{"formula": "Zn2BaP4", "sg": "Im-3m, no. 229", "xc": "ML-r²SCAN", "K0 [GPa]": 64}
{"formula": "CrAl2InS6", "sg": "C2/c, no. 15", "xc": "ML-r²SCAN", "K0 [GPa]": 81}